Surrogate-model predictions

1. TaNi2(001) on Zr5Si3(10-10): surrogate r2SCAN+rVV10 work of separation 4.42 J/m²
2. TlF(100) on CaMg2As2(0001): surrogate r2SCAN+rVV10 work of separation 0.56 J/m²
3. R-3m Y2C(0001) on Fddd RuAl2(101): surrogate r2SCAN+rVV10 (remark: this method failed a lab check: work of separation) work of separation 2.83 J/m²
4. RhTe(10-10) on Ti2GaC(0001): surrogate r2SCAN+rVV10 work of separation 3.59 J/m²
5. Pm-3m MgPd(110) on R-3m YOF(0001): surrogate r2SCAN+rVV10 (remark: this method failed a lab check: work of separation) work of separation 0.6 J/m²
6. LaPt2(111) on Mo(100): surrogate r2SCAN+rVV10 work of separation 3.15 J/m²
7. HfMo2(100) on VIr3(110): surrogate r2SCAN+rVV10 work of separation 6.09 J/m²
8. LiCoO2(0001) on LaGaO3(110): surrogate r2SCAN+rVV10 work of separation 1.65 J/m²